Estimated by a model fitted to DFT

crystal, symmetry, system, functional, remark, result
θ-Al2O3, C2/m, interstitial H next to interstitial Ni, ML-predicted HSE06 hybrid DFT, shallow levels aren't counted, transition level above valence band (+1/0) 4.19 eV
bixbyite In2O3, -, complex formed by a zirconium-for-indium substitution and the copper interstitial (Zr_In–Cu_i), estimated HSE06 hybrid DFT, shallow levels aren't counted, transition level above valence band (+3/+2) 1.03 eV
monoclinic HfO2, "P21/c, #14", complex formed by a boron-for-hafnium substitution and a selenium-for-oxygen substitution (BHf–SeO), ML-estimated HSE06 hybrid DFT, shallow levels aren't counted, transition level above valence band (-2/-3) 5.45 eV
baddeleyite (ZrO2), -, complex formed by a carbon-for-zirconium substitution and a zinc-for-zirconium substitution (CZr–ZnZr), ML-predicted HSE06 hybrid DFT, shallow levels aren't counted, transition level above valence band (-2/-4) 4.48 eV